These calculated values have been blurred a little, so none is exact.

The migration barrier for 3D percolation for diffusion of interstitial iron in bixbyite Sc₂O₃ (+3 charge state, unpaired electrons: 5), according to approximate DFT-HSE06, is about 2.18 eV.
Using approximate DFT-HSE06, we find that the barrier to migration along, but not necessarily only along, [1 1 0] for migration of the Cl_O–Va_O pair in rhombohedral LaAlO₃ (+1 charge state) (remark: The final single points moved r2SCAN's barrier by +0.20 eV, so it depends on the k-points, or on which electronic state a run finds) is about 3.52 eV.
The approximate DFT-HSE06 result for the migration barrier for 3D percolation of diffusion of interstitial helium in anatase TiO₂ (neutral) is about 0.3 eV.
The approximate DFT-HSE06 value of the migration barrier for 3D percolation for diffusion of interstitial gallium in rhombohedral LaAlO₃ (+1 charge state) is about 0.71 eV.
Estimated migration barrier for 3D percolation for diffusion of interstitial iron in rock-salt MgO (+2 charge state, unpaired electrons: 4) (approximate DFT-HSE06): 0.5 eV.
